Learned estimates of DFT results for real and hypothetical materials.

* orthorhombic K2Zn(CO3)2 in Fdd2: ML-DFT (r2SCAN) (remark: without LO-TO splitting) maximum zone-center phonon frequency (no LO-TO splitting) 1485 cm^-1
* ZnIn4Te3 in P2/c: ML-r²SCAN+rVV10 (remark: without LO-TO splitting) maximum zone-center phonon frequency (no LO-TO splitting) 157 cm^-1
* monoclinic Ba3HfSe5 in C2/c: ML-r²SCAN+rVV10 (remark: without LO-TO splitting) maximum zone-center phonon frequency (no LO-TO splitting) 223 cm^-1
* monoclinic CaCd2PClO5 in Cm: ML-DFT (r2SCAN) (remark: without LO-TO splitting) maximum zone-center phonon frequency (no LO-TO splitting) 1039 cm^-1
* orthorhombic LiCuNpS3 in Cmcm: ML-DFT (r2SCAN) (remark: without LO-TO splitting) maximum zone-center phonon frequency (no LO-TO splitting) 353 cm^-1
* monoclinic YNb3Te9 in C2/c: ML-DFT (r2SCAN) (remark: without LO-TO splitting) maximum zone-center phonon frequency (no LO-TO splitting) 238 cm^-1
* Rb3SeI in R3: ML-DFT (r2SCAN) (remark: without LO-TO splitting) maximum zone-center phonon frequency (no LO-TO splitting) 129 cm^-1
* LiSbF4 in P213: ML-DFT (r2SCAN) (remark: without LO-TO splitting) maximum zone-center phonon frequency (no LO-TO splitting) 596 cm^-1
* monoclinic TlSnF3 in Cc: ML-DFT (r2SCAN) (remark: without LO-TO splitting) maximum zone-center phonon frequency (no LO-TO splitting) 454 cm^-1
* orthorhombic La9Pr3Ga4O24 in Cmc21: ML-DFT (r2SCAN) (remark: without LO-TO splitting) maximum zone-center phonon frequency (no LO-TO splitting) 691 cm^-1
* triclinic Y2CdTe2Se3 in P-1: ML-r²SCAN+rVV10 (remark: without LO-TO splitting) maximum zone-center phonon frequency (no LO-TO splitting) 202 cm^-1
* CuZnAlSe3 in C2221: ML-DFT (r2SCAN) (remark: without LO-TO splitting) maximum zone-center phonon frequency (no LO-TO splitting) 373 cm^-1
* cubic Al3Cr8Si10Pt3 in Im-3m: ML-DFT (r2SCAN) (remark: without LO-TO splitting) maximum zone-center phonon frequency (no LO-TO splitting) 463 cm^-1
* triclinic Pb14H12Co3N2O12 in P-1: ML-r²SCAN+rVV10 (remark: without LO-TO splitting) maximum zone-center phonon frequency (no LO-TO splitting) 3023 cm^-1
* cubic MnPd2Pt3 in Pm-3m: ML-DFT (r2SCAN) (remark: without LO-TO splitting) maximum zone-center phonon frequency (no LO-TO splitting) 212 cm^-1
* Na5Li3Br8 in R-3m: ML-DFT (r2SCAN) (remark: without LO-TO splitting) maximum zone-center phonon frequency (no LO-TO splitting) 258 cm^-1
* tetragonal Na7O2I3 in I4/mmm: ML-DFT (r2SCAN) (remark: without LO-TO splitting) maximum zone-center phonon frequency (no LO-TO splitting) 399 cm^-1
* tetragonal cuprous ferrite in P41212: ML-r²SCAN+U (remark: without LO-TO splitting) maximum zone-center phonon frequency (no LO-TO splitting) 735 cm^-1
* Li2Zr3Pd2AuIn3 in Imm2: ML-HSEsol (remark: without LO-TO splitting) maximum zone-center phonon frequency (no LO-TO splitting) 394 cm^-1
* tetragonal MgCdSe2 in P-4m2: ML-r²SCAN+rVV10 (remark: without LO-TO splitting) maximum zone-center phonon frequency (no LO-TO splitting) 290 cm^-1
* orthorhombic In3ScO6 in Cmc21: ML-DFT (r2SCAN) (remark: without LO-TO splitting) maximum zone-center phonon frequency (no LO-TO splitting) 672 cm^-1
* monoclinic Na2BiInS4 in P2/m: ML-HSEsol (remark: without LO-TO splitting) maximum zone-center phonon frequency (no LO-TO splitting) 288 cm^-1
* orthorhombic MgTi2O4 in Imma: ML-r²SCAN+U (remark: without LO-TO splitting) maximum zone-center phonon frequency (no LO-TO splitting) 668 cm^-1
* Ta6IrAu in Pm-3: ML-DFT (r2SCAN) (remark: without LO-TO splitting) maximum zone-center phonon frequency (no LO-TO splitting) 246 cm^-1
* orthorhombic BaBeSe2 in Pnma: ML-r²SCAN+rVV10 (remark: without LO-TO splitting) maximum zone-center phonon frequency (no LO-TO splitting) 633 cm^-1
* orthorhombic Sr4AlGa4Pt2 in Pmmm: ML-DFT (r2SCAN) (remark: without LO-TO splitting) maximum zone-center phonon frequency (no LO-TO splitting) 274 cm^-1
* monoclinic C4H10Cl2RuN2 in C2/c: ML-r²SCAN+rVV10 (remark: without LO-TO splitting) maximum zone-center phonon frequency (no LO-TO splitting) 3291 cm^-1
* triclinic MgV2(NO4)2F2 in P1: ML-r²SCAN+U (remark: without LO-TO splitting) maximum zone-center phonon frequency (no LO-TO splitting) 1542 cm^-1
* orthorhombic Y2CdSe4 in Cmc21: ML-r²SCAN+rVV10 (remark: without LO-TO splitting) maximum zone-center phonon frequency (no LO-TO splitting) 229 cm^-1
* Co3Cr4(AsO4)6 in P21/c: ML-r²SCAN+U (remark: without LO-TO splitting) maximum zone-center phonon frequency (no LO-TO splitting) 947 cm^-1
* AgSnPO4 in P21/m: ML-r²SCAN+U (remark: without LO-TO splitting) maximum zone-center phonon frequency (no LO-TO splitting) 1092 cm^-1
* orthorhombic Ba6Hf5TiO18 in Cmmm: ML-r²SCANh (remark: without LO-TO splitting) maximum zone-center phonon frequency (no LO-TO splitting) 816 cm^-1